In place of calculations or measurements, all entries below give a machine-learned model's estimate of what the named method would yield. Some random noise has been added.

For the Br_Si substitutional defect adjacent to Y substituting for Si in SiGe (F-43m), the pair binding strength (energy by which the neutral pair lies below its separate neutral constituents) at the ML-estimated HSE06 level of theory is about 1.7 eV.
Within the ML-estimated HSE06 approximation, the total complex binding energy (summed formation energies of the neutral constituents minus that of the neutral cluster) for a cluster of three Sn and one P substituted next to a vacancy in Ge takes the value 2.8 eV.
What does ML-estimated r2SCAN+rVV10 give for the relaxed separation energy per unit area of Bi(0001) bonded to W-ended W2B(001) (CuAl2 structure) with O at a coverage of 1.57 ML in between (remark: this method has passed no lab check, and failed one on pairs that react)? about 0.8 J/m².
Note that the ML-estimated r2SCAN interface segregation energy (referenced to the dopant inside the semiconductor, negative if the best interface site attracts it) for interstitial Mn at the PtGa2 (fluorite type)/Ge(111) interface (remark: an idealized interface) is -3.24 eV.
Based on ML-estimated HSE06, the pair dissociation energy (energy needed to split the neutral pair into isolated neutral defects) for Si (Fd-3m) with the Mn interstitial sitting right next to Ru on the Si sublattice is estimated at 1.8 eV.
